Values estimated by a neural network for known or invented materials:

Ni2PdGe4 (R-3m)
functional: ML-r2SCAN
plasma energy ħω_p: 6.11 eV

BaInSi2Ni5W (P-3m1)
functional: ML-r2SCAN
plasma energy ħω_p: 3.71 eV

Lu5RhAu9 (I4mm)
functional: ML-r2SCAN
plasma energy ħω_p: 3.62 eV

Zr2AlSi (Amm2)
functional: ML-r2SCAN, from the Fermi surface
average plasma frequency: 3.87 eV

LaAl2TlAg3Hg3 (P4/mmm)
functional: ML-r2SCAN
plasma energy ħω_p: 5.26 eV

ordered ZrW1.25Mo0.75 (R-3m)
functional: ML-r2SCAN
plasma energy ħω_p: 4.25 eV

LaYRu3 (Cmcm)
functional: ML-r2SCAN
plasma energy ħω_p: 2.53 eV

Y2PdPt9 (P4/mmm)
functional: ML-r2SCAN
plasma energy ħω_p: 4.02 eV

CaRhSi3 (I4mm)
functional: ML-r2SCAN
plasma energy ħω_p: 4.62 eV

Ti2RhPt (C2/m)
functional: ML-r2SCAN
plasma energy ħω_p: 3.45 eV

YScCSe (P-6m2)
functional: ML-r2SCAN
plasma energy ħω_p: 0.89 eV

Tb14Hf2Zn7In5Ag7 (P4mm)
functional: ML-r2SCAN
plasma energy ħω_p: 2.35 eV

La2Al7 (P-3m1)
functional: ML-r2SCAN
plasma energy ħω_p: 3.67 eV

ZnGa2 (Fm-3m)
functional: ML-r2SCAN
plasma energy ħω_p: 9.66 eV

RuRh3Au4 (C2/m)
functional: ML-r2SCAN
plasma energy ħω_p: 4.38 eV

Sc3MnNi2 (P4/mmm)
functional: ML-r2SCAN
plasma energy ħω_p: 4.45 eV

Sr2SAl3 (Fmmm)
functional: ML-r2SCAN
plasma energy ħω_p: 2.97 eV

La6PdAl (I4/mmm)
functional: ML-r2SCAN
plasma energy ħω_p: 2.71 eV

BaCa5Zn6 (Cmmm)
functional: ML-r2SCAN
plasma energy ħω_p: 4.53 eV

LaW3N4 (P63/mmc)
functional: ML-r2SCAN
plasma energy ħω_p: 3.91 eV

Y5Ga2In (I4/mcm)
functional: ML-r2SCAN
plasma energy ħω_p: 1.76 eV

RbOs2O6 (Fd-3m)
functional: ML-r2SCAN
plasma energy ħω_p: 1.63 eV

V8Mn2Co (C2/m)
functional: ML-r2SCAN
plasma energy ħω_p: 3.77 eV

La5YSbAs2P2 (Pmmn)
functional: ML-r2SCAN+rVV10
plasma energy ħω_p: 2.80 eV